{"compound": "tetragonal AlInP2(100) [zincblende (110)] on fcc Cu(111)", "method": "ML-r²SCAN+rVV10", "remark": "this method failed a lab check", "work of separation [J m⁻²]": 2.09}